Machine-learning estimates, not calculations

Formula; Theory; Remark; Work of separation [J/m²]
VN(100) (Fm-3m) deposited on Mg3NF3(100) (Pm-3m); surrogate r2SCAN+rVV10; this method failed a lab check: work of separation; 2.37
Ti3Se4(10-10) (P6_3/m) deposited on RbI(110) (Fm-3m); surrogate r2SCAN+rVV10; this method failed a lab check: work of separation; 0.44
Pd3B(110) (Pnma) deposited on In(001) (I4/mmm); surrogate r2SCAN+rVV10; -; 2.71
V5Si3(110) (I4/mcm) deposited on YSb(100) (Fm-3m); surrogate r2SCAN+rVV10; -; 2.28